Surrogate-model predictions

{"compound": "polar orthorhombic HfO2", "system": "Be_Hf substitutional defect next to the C_O substitutional defect", "method": "surrogate HSE06", "fixed-charge binding energy (q = +4) [eV]": 4.82}